Calculated results with some random noise added

Within approximate HSE06, C on As's site next to Zn on Ga's site in In0.5Ga0.5As, with In and Ga in alternate (001) planes (the real alloy is mostly random) is found to have a binding energy (positive if they attract) (C_As(-1) + Zn_Ga(-1) → C_As–Zn_Ga(-2)) of -0.63 eV.

Within approximate r2SCAN, P migration by the interstitial mechanism in SiC in F-43m (3C, charge +1, unpaired electrons: 2) (remark: If the spin changes on the way, to 0 unpaired electrons, the barrier in HSE06 could be as low as 2.20 eV) is found to have a migration barrier (in all three dimensions) of 2.19 eV.

Within approximate HSE06, the 1NN complex of the Cu_Ga substitutional defect with substitutional B on the Ga site in zinc-blende GaAs is found to have a (0/-1) level measured from the valence band maximum of 0.69 eV.

Within approximate HSE06, the 1NN complex of Si occupying one Hf site with an empty O lattice site in polar orthorhombic HfO2 is found to have a ε(+2/+1) above the valence band maximum of 3.61 eV.

Within approximate HSE06, the As_Ge-C_Ge pair in diamond-cubic Ge in Fd-3m is found to have a binding energy at E_F = the conduction band's bottom of -0.09 eV.

Within approximate HSE06, an oxygen vacancy in Hf0.5Zr0.5O2 in hafnia's polar orthorhombic form, with Hf and Zr in alternate (001) planes is found to have a +2/+1 level relative to the VBM of 3.69 eV.

Interstitial Mo diffusion in BAs in F-43m (zinc-blende, charge 0) was studied in approximate HSE06 (remark: In r2SCAN the search met a form with two or more host atoms on other elements' sites, 2.7 eV under the path's top), where its migration barrier (in all three dimensions) equals 4.18 eV.

The Zn-on-Ga substitution and In at a site normally held by Ga side by side in β-Ga2O3 was studied in approximate HSE06, where its binding energy evaluated at the conduction band's bottom equals 0.2 eV.

Substitutional N on the O sublattice next to Ti in place of one In atom in bixbyite In2O3 was studied in approximate HSE06 (remark: N_O–Ti_In(+5) may not be converged), where its transition level for +5/+3 relative to the VBM equals 0.85 eV.

A complex of Cu replacing a Zn atom and substitutional In on the Zn sublattice in B4 ZnO was studied in approximate HSE06, where its binding energy of the pair in charge state 0 equals 0.56 eV.

Within approximate HSE06, B at a site normally held by Si immediately neighbouring P occupying one Si site in β-Si3N4 (remark: some electrons of B_Si–P_Si(-4) may be the host's own; B_Si–P_Si(-4) may not be converged; some electrons of P_Si(-3) may be the host's own) is found to have a binding energy (positive if they attract) (B_Si(-1) + P_Si(-3) → B_Si–P_Si(-4)) of -1.37 eV.

Sb on the Si sublattice directly beside the F interstitial in silicon was studied in approximate HSE06, where its +2/0 thermodynamic level (from VBM) equals -0.3 eV.

A single Hf atom replacing Al as a nearest neighbour of Y at a site normally held by Al in α-Al2O3 was studied in approximate HSE06, where its charge-conserving binding energy for Hf_Al(+1) + Y_Al(0) → Hf_Al–Y_Al(+1) equals 0.43 eV.

Within approximate HSE06, the Sn_Al–V_Al complex, q = -2 in AlN in P63mc (wurtzite) is found to have a rate-limiting migration barrier (within the (0 0 1) plane) of 2.56 eV.

Substitutional Zn on the Ga site paired with Zn on the Ga sublattice at nearest-neighbour distance in crystalline InGaZnO4, with Ga and Zn ordered in rows was studied in approximate HSE06, where its ε(+1/0) above the valence band maximum equals -0.07 eV.

The V_Ge-V_Si complex in zinc-blende SiGe (an ordered alloy) was studied in approximate HSE06 (remark: v_Ge–v_Si(0) can rearrange into a lower defect; v_Ge–v_Si can rearrange into a lower defect), where its transition level below conduction band (0/-1) equals 0.96 eV.

Within approximate HSE06, the first-neighbour pair formed by C on the N sublattice and one C atom in place of a host N atom in h-BN is found to have a binding energy for E_F pinned at mid-gap of -0.58 eV.

Within approximate HSE06, a W atom occupying a Mo site next to a Mo vacancy in bulk 2H-MoS2 is found to have a binding energy (attraction positive) for W_Mo(0) + v_Mo(-2) → W_Mo–v_Mo(-2) of -0.12 eV.

The N_O-Ti_Hf pair in hafnon (HfSiO4) was studied in approximate HSE06, where its complex binding energy, N_O(+1) + Ti_Hf(0) → N_O–Ti_Hf(+1) equals 0.8 eV.

Within approximate HSE06, the Al_Ga-Li_Ga pair in wurtzite GaN is found to have a ε(+1/0) above the valence band maximum of 0.07 eV.

Within approximate HSE06, a complex of a Nb atom occupying a Zr site and a F_i interstitial in monoclinic ZrO2 (remark: Nb_Zr–F_i can rearrange into a lower defect) is found to have a transition level for 0/-1 relative to the VBM of 3.79 eV.

S interstitial, q = -2 in LiTaO3 (rhombohedral) was studied in approximate r2SCAN (remark: In r2SCAN a form with the displaced host atom further from the guest, or the host further rearranged, lies up to 0.3 eV below the lowest compact form; The lowest form's or the saddle's largest moves, in the smaller cell and then in HSE06, add up to over 0.8 Å, so HSE06's value is less sure), where its long-range migration barrier (along [1 -1 -1]) equals 0.97 eV.

Within approximate HSE06, the C_O-V_O complex in α-quartz SiO2 (remark: C_O–v_O(0) has rearranged away from the named sites) is found to have a binding energy (positive if they attract) (between neutral defects) of 1.48 eV.

Within approximate HSE06, a vacancy left by a missing O atom paired with the O monovacancy at nearest-neighbour distance in wurtzite BeO in P63mc is found to have a -1/-2 level, VBM-referenced of 8.08 eV.

Within approximate HSE06, B on Si's site next to a vacancy of O in Si2N2O in Cmc21 is found to have a binding energy evaluated at the valence band's top of 2.27 eV.

Within approximate HSE06, Ge in place of one La atom paired with a H interstitial in hexagonal La2O3 (remark: the host may rearrange around Ge_La–H_i(-2)) is found to have a defect-pair binding energy for Ge_La(-1) + H_i(-1) → Ge_La–H_i(-2) of 0.05 eV.

Ca interstitial, q = +2 in zinc-blende GaP was studied in approximate HSE06, where its kinetic barrier to long-range diffusion (in all three dimensions) equals 1.67 eV.

A H_i interstitial beside the oxygen vacancy in rock-salt MgO was studied in approximate HSE06 (remark: the atom fills the vacancy; at or just beyond a band edge in HSE06), where its transition level above valence band (+1/-1) equals 6.95 eV.

Ru migration by the interstitial mechanism in TiO2 in P42/mnm (rutile, charge +4, unpaired electrons: 2) was studied in approximate r2SCAN (remark: r2SCAN's barrier changed by -0.53 eV from the smaller supercell to the larger, so it may not be converged in the cell's size), where its hopping barrier for long-range diffusion (within the (0 0 1) plane) equals 1.62 eV.

Within approximate HSE06, interstitial Li diffusion in GeO2 in P42/mnm (rutile, charge +1) is found to have a hopping barrier for long-range diffusion (along [0 0 1]) of 0.24 eV.

Within approximate HSE06, a vacancy on the O sublattice and F on the O sublattice side by side in α-SnO in P4/nmm is found to have a binding energy evaluated at the conduction band's bottom of -0.43 eV.

Within approximate HSE06, a C_P substitution next to a Cd_In substitution in zinc-blende InP (remark: C_P–Cd_In can rearrange into a lower defect) is found to have a reaction energy gain for C_P(-1) + Cd_In(-1) → C_P–Cd_In(-2) of -0.67 eV.